Surrogate-model predictions

Calculations on substitutional W on the Hf sublattice paired with W substituting for Hf in monoclinic HfO2 with estimated HSE06 yield a binding energy with the Fermi level at the conduction band's bottom of -0.29 eV.